Formula & Space group & Theory & Highest shear-mode piezoelectric charge coefficient [pC/N] \\
\hline
MgCu$_2$SiS$_4$ & Pmn2$_1$ & ML-r²SCAN & 6.8 \\
MnNiP$_2$O$_7$ & P1 & ML-r2SCAN+U and HSE06 & 19.2 \\
CdMgS2 & Pmc21 & ML-r²SCAN & 13.9 \\
MgSrBaSb$_2$ & Cmc2$_1$ & ML-r2SCAN+rVV10 and r2SCAN & 42 \\
Ti$_2$SnHfO$_7$ & C2 & ML-r²SCAN & 84 \\
ordered Sn$_{0.25}$Ge$_{0.5}$Si$_{0.25}$ & I$\bar{4}$2d & ML-r²SCAN & 0.72 \\
CrLa$_3$O$_7$ & C222$_1$ & ML-r2SCAN+U and HSE06 & 3.8 \\
TiAlLaSrO$_6$ & R3 & ML-r²SCAN & 10.5 \\
Na3Co2F7 & C2 & ML-r2SCAN+U and HSE06 & 2.31 \\
Ba$_2$GeTe$_2$F$_2$ & P$\bar{4}$m2 & ML-r2SCAN and HSE06 & 8.3 \\
RaSr2Y6O12 & P-6 & ML-r²SCAN & 3.7 \\
sodium germanate & Cmc2$_1$ & ML-r²SCAN & 16.5 \\
InBa$_2$O$_3$F & I4mm & ML-r²SCAN & 11.5 \\
Sr6Al(CoN2)2N3 & P21212 & ML-r2SCAN and PBEsol+U & 10.7 \\
Nb12MoO33 & C2 & ML-r²SCAN & 6.4 \\
CS & Pmn2$_1$ & ML-r2SCAN+rVV10 and r2SCAN & 4.3 \\
CaTe$_3$ & P$\bar{4}$2$_1$m & ML-r2SCAN+rVV10 and r2SCAN & 17.7 \\
La$_3$TeO$_9$Al & P6$_3$ & ML-r²SCAN & 4.5 \\
Sm$_3$TeO$_9$B & P$\bar{4}$m2 & ML-r²SCAN & 5.7 \\
IrSnCrO$_6$ & P4$_2$nm & ML-PBEsol+U & 1.99 \\
AgCuAl2Te4 & I-4 & ML-r2SCAN+rVV10 and r2SCAN & 1.64 \\
LaPbPO$_5$ & P3$_1$ & ML-r²SCAN & 11.4 \\
Cu$_2$ZnBe$_{15}$As$_2$O$_{23}$ & C2 & ML-r2SCAN and HSE06 & 1.10 \\
NaNi$_3$Ge$_3$H$_3$Pt$_2$O$_{12}$ & P2$_1$3 & ML-r2SCAN+U+rVV10 and HSE06 & 1.64 \\